Surrogate-model predictions

According to surrogate DFT-HSE06, a magnesium atom occupying a silicon lattice site neighboring a tellurium atom occupying a silicon lattice site in 4H-SiC [P6_3mc, no. 186] has an association energy for neutral pair from neutral constituents (energy released on pairing) of 4.62 eV. At the surrogate DFT-HSE06 level, Ta on Zr's site next to W on Hf's site in HfZrO4 [Pc] (an ordered alloy) shows an association energy for (Ta_Zr–W_Hf)⁻¹ from Ta_Zr⁰ + W_Hf⁻¹ (energy released on pairing) of 0.39 eV.